These calculated values have been blurred a little, so none is exact

Task: estimate the approximate HSE06 result for a Cu_i interstitial beside N substituting for O in alpha-Al2O3 (R-3c).
Answer: position of the +3/+2 level above the VBM 1 eV